# Estimates from a network trained on simulations (not simulated directly)

| crystal | method | remark | work of interfacial separation [J m⁻²] |
|---|---|---|---|
| rhombohedral Bi(0001) grown on cubic Co₂MnGa(111) | ML-r2SCAN+rVV10 | this method failed a lab check | 2.45 |
| cubic TbMg(110) grown on trigonal MgBr₂(0001) | ML-r2SCAN+rVV10 | this method failed a lab check | 0.20 |